# Learned estimates of DFT results for possibly hypothetical materials (not simulated directly)

Formula, Space group, Theory, Total infrared intensity [km/mol]
Sr3MgTe4, Cmmm, ML-r2SCAN+rVV10 and r2SCAN, 1740
Rb3UNp3S8, "P1, #1", ML-r2SCAN+rVV10 and r2SCAN, 4303